Surrogate-model predictions

{"compound": "2H-MoS2", "space_group": "P63/mmc", "system": "nearest-neighbour configuration of Si on the Mo sublattice and Cl occupying one S site", "method": "estimated HSE06", "binding energy (Fermi level at the valence band's top) [eV]": 0.56}
{"compound": "sapphire (Al2O3)", "system": "Sn on the Al sublattice as a nearest neighbour of the Al monovacancy", "method": "ML-estimated HSE06", "pair binding energy for a Fermi level at mid-gap [eV]": 1.73}